| Formula | Space group | Case | Functional | Remark | Result |
|---|---|---|---|---|---|
| a-TiCaOxNy (Ti:Ca = 87:13, O:N = 86:14) | - | - | ML-r2SCAN | a learned potential made the glass | ε(0) 30.2 |
| As4CsIn2K2Rb3 | Cmme | - | ML-r²SCAN+rVV10 | - | shear modulus of elasticity 9.9 GPa |
| C9Ge2Mo6Sn4Ta6 | C2/m | (001) face | an ML model of the study of adsorption in HSE06 (starting from r²SCAN's structures) | - | HSE06-calculated oxygen adsorption energy ΔE_O 1.10 eV |
| Y5NiBRu5Rh | I4/mmm | (110) surface | ML-r2SCAN | - | workfunction 3.52 eV |
| Al8MnMo7Sb8 | P-3m1 | - | ML-r2SCAN | - | B0 113 GPa |
| Zr2Si in contact with ZnO(0001) | - | - | ML-r2SCAN | - | interfacial energy γ -4.33 J m-2 |
| GeI2La4Pt2Sb | P-3m1 | - | ML-r²SCAN+rVV10 | - | B0 40.8 GPa |
| AlSe2Ti3 | P63/mmc | (10-11) face | ML-r2SCAN | - | surface energy γ 1.07 J m-2 |
| K6BrCl5 | C2/m | - | ML-GW (G0W0@r²SCAN) | - | estimated bandgap energy 8.21 eV |
| MoO10TiV2 | P21 | (10-2) face | ML-r²SCAN+rVV10 | - | VBM depth below vacuum 8.40 eV |
| a-SiMgLaOxNy (Si:Mg:La = 67:25:8, O:N = 62:38) | - | - | ML-r2SCAN | a learned potential made the glass | energy of formation -2.23 eV per atom |
| AlZn on amorphous SiO2 | - | - | ML-r2SCAN | a learned potential made the glass | work of separation with slabs frozen at the interface geometry 0.54 J m-2 |
| film of LiF(100) (Fm-3m) on PtCoO2(01-12) (R-3m), lattice match 2 | - | - | ML-r²SCAN+rVV10 | this method failed a lab check | work of separation 0.66 J m-2 |
| La3Pd2Pt2Zn2Zr | P-3 | - | ML-r2SCAN | - | plasma energy 2.87 eV |
| Al0.8125Ga0.1875As0.125Sb0.875/InAlSb (37.5% In) heterojunction, pseudomorphic on GaSb(001) | - | - | ML-HSE06 with spin–orbit coupling | this method failed a lab check | conduction band offset (In0.375Al0.625Sb relative to Al0.8125Ga0.1875As0.125Sb0.875) 0.02 eV |
| Co0.75Ga0.13Ta0.12 metallic glass | - | - | ML-r2SCAN | a learned potential made the glass | mass density ρm 10.33 g cm⁻³ |
| NiAs in contact with O-terminated diamond(110) | - | - | ML-r2SCAN | - | interfacial energy γ 1.45 J m-2 |
| O2RuSe6Zr3 | P1 | - | ML-HSE06 | - | estimated bandgap energy 0.92 eV |
| Fm-3m LiCl(100) on P42/mnm SnO2(110) | - | - | ML-r²SCAN+rVV10 | this method failed a lab check | work of separation 0.57 J m-2 |
| CoLa2O4Cl | P4/mmm | - | ML-r2SCAN | - | static dielectric constant 31.6 |
| HN7O5Sr | R-3 | - | ML-HSE06 | - | estimated bandgap energy 5.17 eV |
| a-Ta0.76Y0.13Mg0.11O2.205 | - | - | ML-r²SCAN+rVV10 | a learned potential made the glass | formation energy E_f -3.14 eV per atom |
| a-Si0.63B0.23Ba0.14O1.745 | - | - | ML-r²SCAN+rVV10 | a learned potential made the glass | Young's modulus of elasticity 48.1 GPa |
| MgNbH4 | P6/mmm | (0001) surface | ML-r2SCAN | - | surface energy γ 0.85 J m-2 |